Estimated by a model fitted to DFT

germanium (Ge), F_i-B_Ge associate | ML-predicted DFT-HSE06 | binding energy of the complex for EF at midgap (positive = bound) 0.21 eV
3C-SiC (F-43m), Al on Si's site next to N on C's site | ML-predicted DFT-HSE06 | binding energy of the complex for Al_Si (q = -1) + N_C (q = +1) ⇌ (Al_Si–N_C) (q = 0) (positive = bound) 0.95 eV
GaAs (F-43m), Hf migration by the interstitial mechanism, zinc-blende, charge 0 | ML-predicted DFT-r2SCAN | migration barrier 1.58 eV
baddeleyite-type hafnium(IV) oxide, Si_Hf-Sc_Hf associate | estimated DFT-HSE06 (remark: shallow levels aren't counted) | double donor level (2+/+) above Ev 0.26 eV
LaAlO3 (R-3c), Pt migration by the interstitial mechanism, rhombohedral, charge 0 | ML-DFT-HSE06 | migration barrier 1.47 eV
elemental silicon (Si), Na_i-Cr_i associate | estimated DFT-HSE06 (remark: shallow levels aren't counted) | double donor level (2+/+) above Ev 0.66 eV
theta-Al2O3 (C2/m), P on O's site next to interstitial N | ML-predicted DFT-HSE06 (remark: shallow levels aren't counted) | double donor level (2+/+) above Ev 2.44 eV
β-trisilicon tetranitride (P63/m), As_i diffusion, +3 charge state | ML-predicted DFT-HSE06 | migration barrier 0.3 eV
ordered Hf0.5Zr0.5O2 (Pc), F_O-C_Hf associate, chemically ordered alloy | ML-estimated DFT-HSE06 | binding energy of the complex for C_Hf (q = 0) + F_O (q = +1) ⇌ (C_Hf–F_O) (q = +1) (positive = bound) 0.8 eV
alpha-quartz germanium(IV) oxide, Ti_Ge-Li_Ge associate | ML-estimated DFT-HSE06 (remark: shallow levels aren't counted) | double donor level (2+/+) above Ev 0.5 eV
sinoite (disilicon dinitride oxide), F_i-Te_O associate | ML-estimated DFT-HSE06 (remark: shallow levels aren't counted) | triple donor level (3+/2+) above Ev 0.08 eV
AlN (P63mc), Cl migration by the vacancy mechanism, wurtzite, on N's site, paired with a vacancy of N, charge +1 | ML-predicted DFT-r2SCAN | migration barrier 5.05 eV
carbon (C) (Fd-3m), complex formed by interstitial vanadium and interstitial F | estimated DFT-HSE06 | binding energy of the complex for F_i (q = -1) + vanadium_i (q = 0) ⇌ (F_i–vanadium_i) (q = -1) (positive = bound) 1.16 eV
HfSiO4 (I41/amd), Mg on Hf's site next to Ta on Si's site | estimated DFT-HSE06 | binding energy of the complex for EF at midgap (positive = bound) 1.1 eV
cubic Y2O3 (Ia-3), Ga on Y's site next to Zn on Y's site | surrogate DFT-HSE06 (remark: shallow levels aren't counted) | transition level (-/3-) above Ev 5.2 eV
monoclinic zirconium(IV) oxide, K_i-Sc_Zr associate | estimated DFT-HSE06 (remark: shallow levels aren't counted) | donor level (+/0) above Ev 0.42 eV